Estimated by a model fitted to DFT

{"formula": "silicon", "case": "interstitial Cl next to interstitial Co", "xc": "ML-predicted HSE06", "binding energy (positive if they attract) (Cl_i(+1) + Co_i(+1) → Cl_i–Co_i(+2)) [eV]": 0.01}
{"formula": "tetragonal rutile SnO2", "case": "B on Sn's site next to Li on Sn's site", "xc": "ML-HSE06", "charge-conserving binding energy for B_Sn(-1) + Li_Sn(0) → B_Sn–Li_Sn(-1) [eV]": 1.42}
{"formula": "zircon-type HfSiO4", "case": "Sr at a site normally held by Si and an empty O lattice site on neighbouring sites", "xc": "ML-predicted HSE06", "remark": "shallow levels aren't counted", "+3/+2 level below the conduction band minimum [eV]": 7.06}
{"formula": "anatase TiO2", "case": "complex of one N atom in place of a host O atom and a single Cl interstitial at nearest-neighbour separation", "xc": "ML-estimated HSE06", "binding energy for N_O(+5) + Cl_i(+1) → N_O–Cl_i(+6) [eV]": -0.03}
{"formula": "wurtzite GaN", "case": "nearest-neighbour configuration of As occupying one N site and interstitial Na", "xc": "ML-predicted HSE06", "charge-conserving binding energy for As_N(0) + Na_i(+1) → As_N–Na_i(+1) [eV]": 0.26}
{"formula": "hexagonal La2O3", "case": "first-neighbour pair formed by one Be atom in an interstitial position and one C atom in an interstitial position", "xc": "ML-predicted HSE06", "charge-neutral pair binding energy [eV]": 2.39}
{"formula": "3C-SiC", "case": "one N atom in place of a host C atom immediately neighbouring Ga on the C sublattice", "xc": "estimated HSE06", "pair binding energy (Ga_C(-1) + N_C(+1) → Ga_C–N_C(0)) [eV]": 0.71}
{"formula": "β-Ga2O3", "case": "1NN complex of a single Re atom replacing Ga with the K_i defect", "xc": "estimated HSE06", "binding energy (Fermi level at the host's own trapped hole's level) [eV]": -1.85}
{"formula": "HfO2", "sg": "P21/c", "case": "As migration by the vacancy mechanism, monoclinic, on Hf's site, paired with a vacancy of Hf, charge -3", "xc": "estimated r2SCAN", "long-range migration barrier [eV]": 3.64}
{"formula": "cubic ZnTe", "case": "nearest-neighbour configuration of the As-on-Te substitution and a vacancy left by a missing Te atom", "xc": "surrogate HSE06", "remark": "shallow levels aren't counted", "+1/-1 level relative to the VBM [eV]": 1.29}
{"formula": "YF3", "sg": "Pnma", "case": "Cr migration by the interstitial mechanism, orthorhombic, charge +2", "xc": "ML-predicted HSE06", "migration barrier [eV]": 1.58}
{"formula": "bulk 2H-WSe2", "case": "single Cu interstitial in the first coordination shell of O at an interstitial site", "xc": "ML-estimated HSE06", "binding energy of the complex formed via Cu_i(+1) + O_i(-2) → Cu_i–O_i(-1) [eV]": 1.03}
{"formula": "sinoite (Si2N2O)", "case": "B substituting for Si as a nearest neighbour of the Cu-on-Si substitution", "xc": "surrogate HSE06", "binding energy for B_Si(-1) + Cu_Si(-1) → B_Si–Cu_Si(-2) [eV]": 0.04}
{"formula": "zinc-blende InP", "sg": "F-43m", "case": "Cd on In's site next to Na on In's site", "xc": "surrogate HSE06", "binding energy (positive if they attract) (Cd_In(-1) + Na_In(-2) → Cd_In–Na_In(-3)) [eV]": -0.59}
{"formula": "wurtzite ZnO", "sg": "P63mc", "case": "one Cu atom in an interstitial position with the B-on-Zn substitution as its nearest neighbour", "xc": "ML-predicted HSE06", "binding energy when E_F lies at mid-gap [eV]": 0}
{"formula": "HfZrO4", "sg": "Pc", "case": "F on O's site next to I on O's site, an ordered alloy", "xc": "estimated HSE06", "remark": "shallow levels aren't counted", "ε(+8/+6) referenced to the valence band edge [eV]": 0.23}